Surrogate-model predictions for materials that may not exist (not calculations):

Q: What does ML-r²SCAN+rVV10 give for a-Ge0.29Sb0.52Te0.19 (remark: a learned potential made the glass)?
A: The density is 5.88 g/cm³.

Task: estimate the ML-r²SCAN+rVV10 result for a-Si0.62Sr0.21Al0.17O1.705 (remark: a learned potential made the glass).
Answer: density 2.89 g/cm³

Task: estimate the ML-DFT-r2SCAN result for Al0.53Ni0.37Ag0.1 amorphous alloy (remark: a learned potential made the glass).
Answer: density 5.76 g/cm³

Q: What does ML-r²SCAN+rVV10 give for a-SiMgBOxNy (Si:Mg:B = 72:19:9, O:N = 75:25) (remark: a learned potential made the glass)?
A: The density is 2.57 g/cm³.

Q: What does ML-r²SCAN+rVV10 give for amorphous Si75Pt25 oxynitride with 50% N (remark: a learned potential made the glass)?
A: The density is 4.33 g/cm³.

Task: estimate the ML-r²SCAN+rVV10 result for a-KHfScOxNy (K:Hf:Sc = 61:32:7, O:N = 53:47) (remark: a learned potential made the glass).
Answer: density 5.18 g/cm³

Task: estimate the ML-r²SCAN+rVV10 result for a-LaSiOxNy (La:Si = 91:9, O:N = 66:34) (remark: a learned potential made the glass).
Answer: density 6.01 g/cm³

Task: estimate the ML-r²SCAN+rVV10 result for amorphous Hf72Si28 oxynitride with 54% N (remark: a learned potential made the glass).
Answer: density 8.29 g/cm³

Q: What does ML-r²SCAN+rVV10 give for amorphous Ga42Ge41W17 oxide (remark: a learned potential made the glass)?
A: The density is 4.66 g/cm³.

Task: estimate the ML-r²SCAN+rVV10 result for a-In0.9Hf0.1O1.55 (remark: a learned potential made the glass).
Answer: density 7.19 g/cm³

Task: estimate the ML-DFT-r2SCAN result for Co0.7Ta0.13P0.17 amorphous alloy (remark: a learned potential made the glass).
Answer: density 10.00 g/cm³

Q: What does ML-r²SCAN+rVV10 give for a-Sn0.68W0.17Ge0.15O2.17 (remark: a learned potential made the glass)?
A: The density is 6.20 g/cm³.

Task: estimate the ML-r²SCAN+rVV10 result for amorphous Ti57Ta24Nb13Zr6 oxide (remark: a learned potential made the glass).
Answer: density 5.22 g/cm³

Q: What does ML-r²SCAN+rVV10 give for a-Si0.67Sr0.22Al0.11O1.725 (remark: a learned potential made the glass)?
A: The density is 2.89 g/cm³.

Task: estimate the ML-r²SCAN+rVV10 result for a-La0.66Nb0.28Pb0.06O1.75 (remark: a learned potential made the glass).
Answer: density 6.02 g/cm³

Task: estimate the ML-r²SCAN+rVV10 result for a-K0.34Y0.31Si0.29Zr0.06O1.335 (remark: a learned potential made the glass).
Answer: density 3.58 g/cm³

Task: estimate the ML-r²SCAN+rVV10 result for a-Ti0.56Nb0.27Ta0.17O2.22 (remark: a learned potential made the glass).
Answer: density 4.86 g/cm³

Task: estimate the ML-r²SCAN+rVV10 result for a-Zn0.67Sn0.23Ga0.1O1.28 (remark: a learned potential made the glass).
Answer: density 5.90 g/cm³

Q: What does ML-DFT-r2SCAN give for amorphous Co57Zr28Mo15 (remark: a learned potential made the glass)?
A: The density is 8.32 g/cm³.

Q: What does ML-r²SCAN+rVV10 give for amorphous Sn70Ga30 oxide (remark: a learned potential made the glass)?
A: The density is 6.30 g/cm³.

Q: What does ML-r²SCAN+rVV10 give for a-Ge0.05Si0.26Se0.69 (remark: a learned potential made the glass)?
A: The density is 3.41 g/cm³.

Q: What does ML-r²SCAN+rVV10 give for a-Al0.85Sc0.15O1.5 (remark: a learned potential made the glass)?
A: The density is 3.26 g/cm³.

Q: What does ML-r²SCAN+rVV10 give for a-GaAlOxNy (Ga:Al = 66:34, O:N = 85:15) (remark: a learned potential made the glass)?
A: The density is 4.56 g/cm³.

Q: What does ML-r²SCAN+rVV10 give for a-Ba0.5Hf0.46Ti0.04O1.5 (remark: a learned potential made the glass)?
A: The density is 6.76 g/cm³.

Q: What does ML-r²SCAN+rVV10 give for amorphous Mo73Hf27 oxynitride with 25% N (remark: a learned potential made the glass)?
A: The density is 6.47 g/cm³.

Q: What does ML-r²SCAN+rVV10 give for a-Ta0.63Ca0.37O1.945 (remark: a learned potential made the glass)?
A: The density is 6.50 g/cm³.

Q: What does ML-DFT-r2SCAN give for Co0.63Fe0.03B0.26P0.08 amorphous alloy (remark: a learned potential made the glass)?
A: The density is 7.79 g/cm³.

Q: What does ML-DFT-r2SCAN give for amorphous W48B16Co26Mo10 (remark: a learned potential made the glass)?
A: The density is 14.76 g/cm³.

Q: What does ML-r²SCAN+rVV10 give for amorphous In39Sn32Al19Zn10 oxide (remark: a learned potential made the glass)?
A: The density is 6.12 g/cm³.

Task: estimate the ML-r²SCAN+rVV10 result for a-Ga0.14Te0.07Se0.79 (remark: a learned potential made the glass).
Answer: density 4.51 g/cm³

Task: estimate the ML-r²SCAN+rVV10 result for a-Al0.61B0.22Ba0.13Ti0.04O1.455 (remark: a learned potential made the glass).
Answer: density 3.27 g/cm³

Task: estimate the ML-r²SCAN+rVV10 result for amorphous Hf51Au46Ti3 oxide (remark: a learned potential made the glass).
Answer: density 9.41 g/cm³